Approximate values from a learned model for known or invented materials (not calculations)

We ran ML-DFT (r2SCAN) on a MoTl2O6(011) slab (space group No. 13) (from the bulk band edges) and found that its ionisation energy is 7.4 eV.
We ran ML-r2SCAN+U on the (201) surface of Ca2ZrO4 (space group Pbam) (from the bulk band edges) and found that its ionisation energy is 5.2 eV.